non-crystalline AsTeSe (atomic ratio As:Te:Se = 67:20:13) by ML-r2SCAN+rVV10 (remark: a learned potential made the glass) => Young's modulus 21.5 GPa
amorphous Al52Hf31Si17 oxynitride with 32% N by ML-r2SCAN+rVV10 (remark: a learned potential made the glass) => Young's modulus 162 GPa
non-crystalline Si–Zn–O (24.2 at.% Si, 13.6 at.% Zn and 62.1 at.% O) by ML-r2SCAN+rVV10 (remark: a learned potential made the glass) => Young's modulus 64 GPa
amorphous Hf48Mo42Ba10 oxide by ML-r2SCAN+rVV10 (remark: a learned potential made the glass) => Young's modulus 72 GPa